Formula & Space group & System & Method & Remark & Result \\
\hline
Ra6TmBi(GaO3)6 & R-3 & - & ML-r2SCAN & - & shear modulus of elasticity 39.5 GPa \\
RbSmSe$_2$(0001)/BaAgSb(10$\bar{1}$0) stack & - & - & ML-r2SCAN+rVV10 & this method failed a lab check & work per unit area to separate the interface into two free surfaces 0.28 J/m² \\
O in Ta at 600 K & - & - & ML-r2SCAN & - & GB segregation free energy -1.38 eV \\
AgAlSnS$_4$ & Imma & (011) surface plane & an ML model of the study of adsorption in HSE06 (starting from r2SCAN's structures) & - & energy of adsorption of CO from the Heyd–Scuseria–Ernzerhof (HSE06) functional -0.63 eV \\
amorphous Hf23Ge10Sn8Se59 & - & - & ML-r2SCAN+rVV10 & a learned potential made the glass & mass per unit volume 6.97 g/cm^3 \\
amorphous Si$_{0.91}$Zr$_{0.09}$O$_{1.854}$N$_{0.098}$ & - & - & ML-r2SCAN with HSE06's shift & a learned potential made the glass; this method failed a lab check & estimated Tauc gap 5.65 eV \\
CsAs$_6$O$_2$N$_5$ & I$\bar{4}$2m & (001) surface plane & ML-r2SCAN+rVV10 & - & ionization potential 4.41 eV \\
barium stannate (110)/AlInAs$_2$(001) [zincblende (100)] stack & - & - & ML-r2SCAN+rVV10 & this method failed a lab check & work per unit area to separate the interface into two free surfaces 0.97 J/m² \\
CaMgMn$_2$F$_8$ & Cm & - & ML-r2SCAN+U+rVV10 and HSE06 & - & static relative permittivity 7.9 \\
Cs$_2$RbLuH$_6$ & I4/m & - & ML-r2SCAN & - & effective mass (holes) 1.58 m_e \\
Y3AlW2O12 & C2/c & - & ML-r2SCAN & - & shear modulus of elasticity 66 GPa \\
amorphous 75.4BaO-19.8Ta$_2$O$_5$-4.8SiO$_2$ (mol%) & - & - & ML-r2SCAN & a learned potential made the glass & zero-frequency dielectric constant 14.3 \\
CsNa$_2$PS$_4$ & P2$_1$/c & neutral V$_{\mathrm{Na}}$ center, under sodium-rich conditions & ML-r2SCAN+rVV10 & - & formation energy 3.63 eV \\
amorphous 27.4Al$_2$O$_3$-47.1ZrO$_2$-25.5HfO$_2$ (mol%) & - & - & ML-r2SCAN+rVV10 & a learned potential made the glass & mass per unit volume 5.59 g/cm^3 \\
scandium trialuminide (111)/zirconia(111) (baddeleyite type) interface & - & - & ML-r2SCAN+rVV10 & this method failed a lab check & reversible work per unit area to separate the interface into two free surfaces 1.16 J/m² \\
Ba$_4$Ti$_4$N$_9$ & P$\bar{4}$m2 & - & ML-r2SCAN & - & formation energy per atom -1.37 eV atom⁻¹ \\
Mg$_2$(BO$_3$)F & Pnma & Si$_{\mathrm{B}}$ center & ML-r2SCAN with HSE06 band edges & further charges may be stable & (-1/0) acceptor level above the valence band 4.11 eV \\
a-P$_{0.9}$B$_{0.1}$O$_{2.4}$ deposited on silicon & - & - & ML-r2SCAN with hybrid band edges & a learned potential made the glass; this method failed a lab check & conduction-band offset (P$_{0.9}$B$_{0.1}$O$_{2.4}$ minus Si) 3.96 eV \\
AlGaAs$_2$(001)–zirconium diboride interface & - & - & ML-r2SCAN with HSE06 band edges & this method failed a lab check & electron barrier height 0.76 eV \\
Y$_6$Si$_2$Te$_3$Se & C2/m & - & ML-r2SCAN+rVV10 & - & estimated band gap E$_g$ 0.00 eV \\
amorphous 72Ta$_2$O$_5$-19Nb$_2$O$_5$-9Bi$_2$O$_3$ (mol%) & - & - & ML-r2SCAN+rVV10 & a learned potential made the glass & mass per unit volume 6.97 g/cm^3 \\
Ag3Co(CAs)6 & P-31m & (10-10) surface, from the bulk band edges & ML-r2SCAN & - & ionization potential 5.07 eV \\
Y$_2$V$_2$Ga$_2$CoTe$_4$Au & Pmm2 & - & ML-r2SCAN & - & formation energy per atom -0.76 eV atom⁻¹ \\
Immm LiC(101) on R-3m SrZrN2(10-14) & - & - & ML-r2SCAN+rVV10 & this method failed a lab check & work per unit area to separate the interface into two free surfaces 0.88 J/m² \\